compound  space group  system  method  result
Y2Se3  Immm  (011) surface  ML-DFT-r2SCAN  E_vac − E_VBM 6.0 eV
Zr2PdSi2  P4/mbm, No. 127  -  ML-DFT-r2SCAN  plasma energy 2.5 eV
Zr8PdAu3  C2/m  (201) surface  ML-DFT-PBEsol  work function 3.8 eV
Sb3AuSn3Ge2  P-62m  -  ML-DFT-r2SCAN  rigidity modulus 14 GPa